Surrogate-model predictions

surrogate r2SCAN+rVV10 run on Sc2C(01-11) [P-3m1] grown on TcP3(100) [Pnma] (remark: this method failed a lab check: work of separation) finished: interfacial work of separation = 2.44 J m⁻²
surrogate r2SCAN+rVV10 run on Nb2GaC(0001) [P63/mmc] grown on GaN(11-20) [P63mc] (remark: this method failed a lab check: work of separation) finished: interfacial work of separation = 3.23 J m⁻²
surrogate r2SCAN+rVV10 run on YSe(100) [Fm-3m] grown on W(100) [Im-3m] finished: interfacial work of separation = 1.96 J m⁻²
surrogate r2SCAN+rVV10 run on P63/mmc Ti3SiC2(0001) on P63mc CdS(10-10) (remark: this method failed a lab check: work of separation) finished: interfacial work of separation = 2.56 J m⁻²
surrogate r2SCAN+rVV10 run on TmIn3(111) [Pm-3m] grown on ZrRu(100) [Pm-3m] finished: interfacial work of separation = 3.44 J m⁻²
surrogate r2SCAN+rVV10 run on TiB2(10-12) [P6/mmm] grown on PbS(111) [Fm-3m] (remark: this method failed a lab check: work of separation) finished: interfacial work of separation = 2.23 J m⁻²
surrogate r2SCAN+rVV10 run on AlGaN2(100) [Pmc21] [wurtzite (11-20)] grown on Y2MoO6(010) [C2/c] finished: interfacial work of separation = 2.74 J m⁻²
surrogate r2SCAN+rVV10 run on Fm-3m Au(111) on P6322 Ni3N(0001) finished: interfacial work of separation = 3.39 J m⁻²
surrogate r2SCAN+rVV10 run on Pm-3m SrTl(100) on P6/mmm YSi2(10-10) finished: interfacial work of separation = 1.73 J m⁻²
surrogate r2SCAN+rVV10 run on IrO2(100) [P42/mnm] grown on TiGe2(010) [Fddd] finished: interfacial work of separation = 3.78 J m⁻²
surrogate r2SCAN+rVV10 run on Hf(0001) on W2C(101) (ζ-Fe2N structure) (remark: this method has passed no lab check, and failed one on pairs that react) finished: interfacial work of separation = 4.77 J m⁻²
surrogate r2SCAN+rVV10 run on Ti(0001) on NbC(110) (rock salt type) (remark: this method has passed no lab check, and failed one on pairs that react) finished: interfacial work of separation = 5.48 J m⁻²
surrogate r2SCAN+rVV10 run on ZnTe(110) [F-43m] grown on Cs2GeF6(111) [Fm-3m] finished: interfacial work of separation = 0.15 J m⁻²
surrogate r2SCAN+rVV10 run on Sn(100) on PdSi(011) (MnP type) (remark: this method has passed no lab check, and failed one on pairs that react) finished: interfacial work of separation = 1.55 J m⁻²
surrogate r2SCAN+rVV10 run on Bi2GeO5(110) [Cmc21] grown on ZrGeTe4(010) [Cmc21] finished: interfacial work of separation = 0.33 J m⁻²
surrogate r2SCAN+rVV10 run on NdHg(100) [Pm-3m] grown on V3Sb(100) [Pm-3n] finished: interfacial work of separation = 2.86 J m⁻²